Ba-Ca-Sn compound Ba3Ca4Sn4 (Immm, orthorhombic) / ML-r²SCAN / cohesive energy with SOC 3.18 eV atom⁻¹
Y-Cu-Sn compound Y2CuSn2 (C2/m, monoclinic) / ML-r²SCAN / absorptance averaged over the solar spectrum in the opaque limit 49.9 %